These calculated values have been blurred a little, so none is exact

According to approximate DFT-HSE06, the V_O–Hf_Al complex in theta-Al2O3 has a (0/-) CTL above the VBM of 4.96 eV. At the approximate DFT-HSE06 level, the V_P–Cd_In complex in InP shows a (2+/0) CTL above the VBM of 0.45 eV. At the approximate DFT-HSE06 level, La on Hf's site next to P on Si's site in HfSiO4 (space group I41/amd) (remark: La_Hf–P_Si(-4) has rearranged away from the named sites; some electrons of La_Hf–P_Si(-4) may be the host's own; La_Hf–P_Si(-4) may not be converged) shows a (2-/4-) CTL above the VBM of 6.35 eV. According to approximate DFT-HSE06, the C_O–C_O complex in m-HfO2 (remark: C_O–C_O(+6) may not be converged; C_O–C_O(+4) has rearranged away from the named sites; a level of C_O–C_O may be missing) has a (6+/4+) CTL above the VBM of 2.38 eV. According to approximate DFT-HSE06, the V_In–Si_In complex in CuAu-I ordered In0.5Ga0.5As (ordered mixed crystal) has a (-/2-) CTL above the VBM of 0.41 eV. According to approximate DFT-HSE06, the V_Si–Sn_Si complex in α-quartz O2Si (space group P3_221) (remark: Sn_Si–v_Si(-2) can rearrange into a lower defect; Sn_Si–v_Si(-2) may not be converged; Sn_Si–v_Si(-4) may not be converged; Sn_Si–v_Si can rearrange into a lower defect) has a (2-/4-) CTL above the VBM of 5.39 eV. According to approximate DFT-HSE06, the H_i–V_O complex in argutite (GeO2) (remark: the atom fills the vacancy; at or just beyond a band edge in HSE06) has a (+/-) CTL above the VBM of 3.88 eV. At the approximate DFT-HSE06 level, the O_i–Al_Si complex in β-N4Si3 shows a (+/0) CTL above the VBM of -0.12 eV. At the approximate DFT-HSE06 level, the V_As–V_Al complex in AlAs shows a (2+/+) CTL above the VBM of -0.13 eV. According to approximate DFT-HSE06, the Ca_Ga–Al_Ga complex in GaN has a (0/-) CTL above the VBM of 0.61 eV. According to approximate DFT-HSE06, the F_i–B_Si complex in zinc-blende Si0.5Ge0.5 (ordered mixed crystal) (remark: B_Si–F_i(0) can rearrange into a lower defect; B_Si–F_i can rearrange into a lower defect) has a (0/2-) CTL above the VBM of 0.94 eV. At the approximate DFT-HSE06 level, the V_O–Sc_Mg complex in MgO shows a (+/0) CTL above the VBM of 5.46 eV.